Machine-learning estimates, not calculations

1. HfO₂ in Pca2₁, Al atom occupying a Hf lattice site neighboring a Lu atom occupying a Hf lattice site (Al_Hf–Lu_Hf): ML-predicted HSE06 hybrid DFT (remark: shallow levels aren't counted) double donor level (+1/+2) above Ev 0.39 eV
2. β-Si₃N₄ in P6₃/m, C atom occupying a Si lattice site neighboring a Zr atom occupying a Si lattice site (C_Si–Zr_Si): ML-predicted HSE06 hybrid DFT Eb (> 0 is attractive) for C_Si[-2] + Zr_Si[0] ⇌ (C_Si–Zr_Si)[-2] 1.83 eV
3. wurtzite AlN in P63mc, As on N's site next to Ni on Al's site: estimated HSE06 hybrid DFT (remark: shallow levels aren't counted) double acceptor level (-2/-1) above Ev 4.83 eV
4. monoclinic ZrO₂ in P2₁/c, Cl diffusing interstitially, triply positive: ML-predicted r2SCAN meta-GGA migration barrier 2.14 eV